According to ML-r2SCAN+rVV10, amorphous Si0.71Zr0.21Hf0.08O2 (remark: a learned potential made the glass) has an average distance between bonded atoms of 1.777 angstrom.
At the ML-r²SCAN level, TlK3F6 (P2_1/c) shows a cohesive energy Ec of 3.63 eV/atom.
At the ML-r2SCAN+rVV10 and r2SCAN level, MgCaMnSb2 (P-1) shows a highest polar LO phonon frequency of 276 1/cm.
At the ML-r²SCAN level, Sr2SmTaPd2WO11 (P4/mmm) shows an electron effective mass for density of states calculations of 1.56 mₑ.
At the ML-r²SCAN level, CuNi2Sr (Cmcm) shows a cohesive energy Ec of 3.71 eV/atom.
At the ML-r²SCAN level, PrRh2Si2 (I4/mmm) shows a bandwidth of hyperbolic dispersion of 0.000 eV.
At the ML-r²SCAN level, RuSn3Fe4Mg6Hf (Fd-3m) shows a DOS at the Fermi level of 0.447 per eV per atom.
At the ML-r2SCAN+rVV10 and r2SCAN level, ordered WSe0.5S1.5 (P3m1) shows a highest polar LO phonon frequency of 441 1/cm.